Machine-learning estimates, not calculations

orthorhombic InS(010) on a tetragonal BaTe3(100) substrate / surrogate r²SCAN+rVV10 / work of interfacial separation: 0.6 J/m2
cubic Rb2O(110) on an orthorhombic BaBr2(101) substrate / surrogate r²SCAN+rVV10 / work of interfacial separation: 0.99 J/m2